ML estimates for possibly hypothetical materials (not calculations):

ML-r²SCAN+rVV10 predicts that the V2CuSi4 bilayer (remark: this method failed a lab check) has a work of separation of 0.424 J m⁻².

ML-r²SCAN+rVV10 predicts that C21H23VMg5U (#1) has a hole mass of 15.6 mₑ.

ML-r²SCAN+rVV10 gives Li2MgSi4Se2S2 (#164) an estimated band-gap energy of 0.89 eV.

ML-r²SCAN+rVV10 gives melt-quenched amorphous La2O3-doped Nb2O5 (9 mol% La2O3) (remark: a learned potential made the glass) a ΔEf of -2.93 eV per atom.